## GeMn6Po4 (No. 129), (001)-oriented surface, from the bulk band edges
ML-r²SCAN results
ionization energy: 4.65 eV

## Ca2CoNbO6 (No. 14), (010)-oriented surface, from the bulk band edges
ML-HSE06 results
ionization energy: 7.76 eV

## Mg2HgS3 (P63/mmc), (10-13) surface, from the bulk band edges
ML-HSE06 results
ionization energy: 6.38 eV

## CoO6Sr2V (No. 14), (001)-oriented surface, from the bulk band edges
ML-r2SCAN+U results
ionization energy: 5.05 eV

## Na2SeI6 (P4/mnc), (110) surface, from the bulk band edges
ML-HSE06 results
ionization energy: 6.50 eV

## Ga2MoO6 (No. 136), (100)-oriented surface, from the bulk band edges
ML-HSE06 results
ionization energy: 8.92 eV

## Rb2PbCl6 (Fm-3m), (331) surface, from the bulk band edges
ML-r2SCAN+rVV10 results
ionization energy: 7.75 eV

## C12H22Er2O23 (No. 1), (11-1)-oriented surface, from the bulk band edges
ML-HSE06 results
remark: 4f levels left out
ionization energy: 7.81 eV

## O8TeV2Zn (No. 65), (010)-oriented surface, from the bulk band edges
ML-HSE06 results
ionization energy: 7.85 eV

## HfO4Pb (No. 88), (310)-oriented surface, from the bulk band edges
ML-HSE06 results
ionization energy: 8.04 eV

## lithium indium diselenide (LiInSe2) (No. 166), (01-15)-oriented surface, from the bulk band edges
ML-HSE06 results
ionization energy: 6.03 eV

## Ga2O7V2 (No. 15), (010)-oriented surface, from the bulk band edges
ML-HSE06 results
ionization energy: 6.58 eV

## Be4CdTe5 (No. 119), (111)-oriented surface, from the bulk band edges
ML-r2SCAN+rVV10 results
ionization energy: 5.19 eV

## AsCu3O4 (No. 31), (010)-oriented surface, from the bulk band edges
ML-r2SCAN+U results
ionization energy: 5.17 eV

## B2Ni2O5 (No. 14), (211)-oriented surface, from the bulk band edges
ML-r²SCAN results
ionization energy: 6.69 eV

## BaLu2O10Si3 (No. 11), (101)-oriented surface, from the bulk band edges
ML-r²SCAN results
ionization energy: 6.51 eV

## Ce2O6Tc (No. 136), (001)-oriented surface, from the bulk band edges
ML-r²SCAN results
ionization energy: 4.02 eV

## Sr4PdTaO8 (Cmmm), (010) surface, from the bulk band edges
ML-r²SCAN results
ionization energy: 2.97 eV

## CuNdS3Sr (No. 62), (100)-oriented surface, from the bulk band edges
ML-r²SCAN results
remark: 4f levels left out
ionization energy: 5.08 eV

## HgMnO6Te (No. 163), (10-11)-oriented surface, from the bulk band edges
ML-r2SCAN+U results
ionization energy: 7.54 eV

## C2HoKO6 (No. 15), (001)-oriented surface, from the bulk band edges
ML-r²SCAN results
remark: 4f levels left out
ionization energy: 7.08 eV

## Ca9Cu6FeNa4O20 (No. 15), (10-2)-oriented surface, from the bulk band edges
ML-HSE06 results
ionization energy: 4.83 eV

## LaPS (No. 62), (210)-oriented surface, from the bulk band edges
ML-HSE06 results
ionization energy: 4.40 eV

## Br6TlU (No. 9), (110)-oriented surface, from the bulk band edges
ML-r2SCAN+rVV10 results
ionization energy: 6.97 eV